Surrogate-model predictions

zinc-blende ZnS, S monovacancy adjacent to Ga at a site normally held by Zn by surrogate HSE06 (remark: shallow levels aren't counted) -> thermodynamic +3/+1 level above the valence band 0.82 eV
4H-SiC, Ge on C's site next to S on C's site by ML-HSE06 (remark: shallow levels aren't counted) -> thermodynamic charge transition level (+1/0) from the valence band 2.77 eV
2H-WSe2 (P63/mmc), single Ag atom replacing W with the O_Se substitutional defect as its nearest neighbour by ML-HSE06 (remark: shallow levels aren't counted) -> transition level above valence band (0/-1) 0.46 eV
crystalline InGaZnO4, with Ga and Zn ordered in rows, single Hf atom replacing In in the first coordination shell of Be on the In sublattice by surrogate HSE06 (remark: shallow levels aren't counted) -> +2/+1 ionization level above the VBM 0.1 eV